Estimated by a model fitted to DFT

{"compound": "h-BN", "space_group": "No. 194", "system": "In_{B}–Si_{B}", "method": "ML-estimated HSE", "pairing energy (neutral defects, positive if bound) [eV]": 0.49}
{"compound": "monoclinic ZrO2", "system": "migration of the magnesium interstitial, neutral charge state", "method": "ML-r²SCAN", "migration barrier [eV]": 2.15}
{"compound": "fluorite-type CaF2", "system": "migration of the tellurium interstitial, 2+ charge state", "method": "estimated HSE", "migration barrier [eV]": 1.74}
{"compound": "α-Al2O3", "system": "Hf_{Al}–Nb_{Al}", "method": "ML-predicted HSE", "remark": "shallow levels aren't counted", "(2-/3-) charge transition level above the VBM [eV]": 7.99}
{"compound": "monoclinic HfO2", "space_group": "P21/c", "system": "Al on Hf's site next to Sr on Hf's site", "method": "ML-predicted HSE", "remark": "shallow levels aren't counted", "(0/1-) charge transition level below the CBM [eV]": 4.89}
{"compound": "β-Ga2O3", "system": "Mo_{Ga}–Ti_{Ga}", "method": "surrogate HSE", "pairing energy (Mo_{Ga}[2+] + Ti_{Ga}[1+] -> (Mo_{Ga}-Ti_{Ga})[3+], positive if bound) [eV]": -0.69}
{"compound": "CdTe", "system": "migration of the ruthenium interstitial, 2+ charge state", "method": "estimated HSE", "migration barrier [eV]": 0.83}
{"compound": "Ge", "system": "Zn_{Ge}–K_{i}", "method": "ML-HSE", "pairing energy (EF at the CBM, positive if bound) [eV]": 0.71}
{"compound": "zinc blende ZnS", "system": "Si_{Zn}–V_{S}", "method": "ML-HSE", "pairing energy (Si_{Zn}[2+] + V_{S}[0] -> (Si_{Zn}-V_{S})[2+], positive if bound) [eV]": 0.28}
{"compound": "wurtzite AlN", "space_group": "P63mc", "system": "Lu on Al's site next to interstitial K", "method": "estimated HSE", "remark": "shallow levels aren't counted", "(1+/1-) charge transition level above the VBM [eV]": 5.28}
{"compound": "4H-SiC", "system": "Au_{C}–F_{C}", "method": "estimated HSE", "pairing energy (neutral defects, positive if bound) [eV]": 3.57}
{"compound": "ZnO", "system": "Mg_{Zn}–N_{O}", "method": "ML-predicted HSE", "remark": "shallow levels aren't counted", "(3+/0) charge transition level above the VBM [eV]": 0.45}